Properties predicted by machine learning for possibly hypothetical materials (not first-principles results):

We ran ML-r2SCAN on ScTaO<sub>4</sub> (space group Cmc2<sub>1</sub>, #36) and found that its static dielectric constant κ is 29.4.